Neural-network predictions for materials that may not exist (not first-principles results)

With ML-r²SCAN, we obtain for Co4Mg2Ga3 intermetallic (space group I4/mmm) a formation energy from the elements of -0.12 eV/atom.
Calculations on K2Pt(110) [Fm-3m] on top of BiGaO3(100) [Pcca] with ML-r²SCAN+rVV10 with HSE06 band edges yield a valence band lineup (film measured from the substrate) of 1.30 eV.
Calculations on Y33In17Co10 (space group Pnma) with ML-r²SCAN+rVV10 yield a formation energy from the elements of -0.44 eV/atom.
With ML-r²SCAN, we obtain for AgMg2InS4 (silver magnesium indium sulfide) (space group I-42m) a lattice contribution to the thermal conductivity at 300 K (directional average, single isotope per element, r2SCAN + BTE) of 3.22 W m⁻¹ K⁻¹.
With ML-HSE06, we obtain for LiFeF4 (space group Pna21) an electronic part of the relative permittivity (εel) of 2.37.
With ML-r²SCAN+rVV10, we obtain for YPt2(100) [Fd-3m]/RhSi(100) [P213], coincidence cell 4 (remark: this method failed a lab check) a work of separation of 3.03 J/m2.
With ML-r²SCAN, we obtain for Ca12Ni6In intermetallic (space group P3m1) a shear modulus G of 14.2 GPa.
With ML-r²SCAN, we obtain for CaBi2Se4 (calcium bismuth selenide) (space group Pm) a formation energy from the elements of -0.96 eV/atom.
Calculations on BaEuAg6S3F5 (space group P4mm) with ML-r²SCAN yield a formation energy from the elements of -1.74 eV/atom.
Calculations on TaSi5Ba3(0001) (space group R-3m) with an ML model of the study of adsorption in HSE06 (starting from r²SCAN+rVV10's structures) yield a sulfur adsorption energy calculated with the HSE06 hybrid functional of -1.96 eV.
With ML-r²SCAN, we obtain for Ir9Si5 (iridium silicide) (space group P-3m1) an electron-phonon resistivity at 300 K of 10.6 μΩ·cm.
With ML-r²SCAN, we obtain for Pd3YGa8 intermetallic (space group P-4m2) a shear modulus G of 35.6 GPa.